BiLiFr$_{2}$I$_{6}$ in No. 225 / ML-r2SCAN+rVV10 shifted to the HSE06 gap / n(589 nm): 2.4
TiMo2Ni in P4/mmm / ML-r2SCAN meta-GGA / bandwidth of hyperbolic dispersion: 0.00 eV
Ba2SmTcO6 in Fm-3m / ML-r2SCAN meta-GGA / C$_{12}$: 92 GPa
SrCaO$_{2}$ in No. 123, neutral strontium monovacancy, Sr-rich regime / ML-r2SCAN meta-GGA / unrelaxed defect formation energy: 10 eV
C$_{7}$H$_{2}$BrF$_{4}$NO in No. 2 / ML-r2SCAN+rVV10 / crystal density: 2.3 g/cm^3
P21/c LaTaO4(100) on P63/mmc AuSn(10-11), fit 3 / ML-r2SCAN+rVV10 / shortest nearest-neighbor distance across the interface: 2.1 angstrom
In$_{2}$RbAsO$_{2}$ in No. 62, (013) facet, from the bulk band edges / ML-r2SCAN+rVV10 / electron affinity χ: 3.4 eV
RuScNiSi in No. 216 / ML-r2SCAN meta-GGA / transverse speed of sound: 2.6 km s⁻¹